{"compound": "MnIn4", "space_group": "Cmmm", "method": "ML-DFT (r2SCAN)", "formation energy from the elements [eV per atom]": 0.0}